{"compound": "a-Si0.68Ta0.32O2.16", "method": "ML-r²SCAN", "remark": "a learned potential made the glass", "dielectric constant κ (static)": 6.65}
{"compound": "In solute in Ag at 650 K", "method": "ML-r²SCAN", "grain-boundary segregation free energy ΔG_seg [eV]": -0.12}
{"compound": "Au3In/O-terminated diamond(110) stack", "method": "ML-r²SCAN", "energy per unit interface area [J/m^2]": 1.96}
{"compound": "NiSi2/6H-SiC(0001) stack", "method": "ML-r²SCAN", "energy per unit interface area [J/m^2]": 1.57}
{"compound": "FrB4", "space_group": "C2/c", "method": "ML-r²SCAN", "mh* [m₀]": 0.70}
{"compound": "Nb3Au/AlGaN2(000-1) stack", "method": "ML-r2SCAN with HSE06 band edges", "remark": "this method failed a lab check", "Schottky barrier Φn [eV]": 1.80}
{"compound": "Ag(111) on NiSi2(111) (fluorite structure)", "method": "ML-r2SCAN+rVV10", "remark": "this method failed a lab check", "ideal work of separation [J/m^2]": 2.01}
{"compound": "Zn3Ni4Sb2O12", "space_group": "C2/c", "method": "ML-r2SCAN+U and HSE06", "static k value": 9.2}